Note: every value here is a machine-learned estimate of the named method's result; none was calculated or measured. Some random noise has been added.

System: a nearest-neighbor Cl_i–Ag_Si pair in diamond cubic Si (#227); functional: ML-estimated HSE06; binding energy of the complex (> 0 is attractive) for neutral defects: 1.43 eV.
The entry for Bi on Si's site next to P on Ge's site in zinc-blende SiGe (F-43m, an ordered alloy) records the ML-estimated HSE06 binding energy (positive if they attract) (between neutral defects) as 0.5 eV.
The ML-estimated HSE06 functional places the binding energy (> 0 is attractive) for neutral defects for a defect pair of H in an interstitial position and Sc in an interstitial position (H<sub>i</sub>–Sc<sub>i</sub>) in zincblende SiGe (an ordered alloy) at 1.4 eV.
Our ML-estimated HSE06 estimate of the binding energy (positive if they attract) (between neutral defects) for an Al interstitial paired with a Nb interstitial (Al<sub>i</sub>–Nb<sub>i</sub>) in zinc blende Si<sub>0.5</sub>Ge<sub>0.5</sub> (ordered alloy) is about 1.1 eV.
Within the ML-estimated HSE06 approximation, the interstitial trapping energy (energy before capture minus energy after, neutral charge states throughout) for Mo at an interstitial site trapped by a single MgV defect in Si takes the value about 2.4 eV.
As for an Au–W defect pair (Au_{i}–W_{i}) in zinc-blende Si0.5Ge0.5 (compositionally ordered alloy), the binding energy (positive if they attract) (between neutral defects) with ML-estimated HSE06 comes out at 0.7 eV.
With the ML-estimated HSE06 functional, the binding energy E_b (neutral pair from neutral constituents, positive means attraction) for interstitial Al next to interstitial B in zinc-blende SiGe (F-43m, an ordered alloy) works out to about 2.08 eV.
We report the ML-estimated HSE06 interstitial-to-cluster binding energy for a vacancy whose nearest neighbours include three Se in diamond cubic Si (Fd-3m) after capturing an extra Sc atom between lattice sites (remark: all defects neutral) as about 1.86 eV.
As for tin at a substitutional site paired with the zinc interstitial (Sn$_{Ge}$–Zn$_{i}$) in Ge, the pairing energy for neutral defects (isolated defects minus complex) with ML-estimated HSE06 comes out at 0.5 eV.
Note that the ML-estimated HSE06 capture energy (drop in energy on adding one neutral interstitial to the neutral cluster) for H at an interstitial site added to the dopant-decorated vacancy Sb3V in diamond cubic Si (Fd-3m) is 2.7 eV.
We report the ML-estimated HSE06 association energy (energy released on pairing) for neutral defects for a W dopant on a Ge site adjacent to an interstitial vanadium atom in zincblende SiGe (ordered alloy) as 2.20 eV.
For a system consisting of Cd on Si's site next to Ni on Si's site in zinc-blende SiGe (F-43m, an ordered alloy), the ML-estimated HSE06 binding energy (positive if they attract) (between neutral defects) is 0.4 eV.
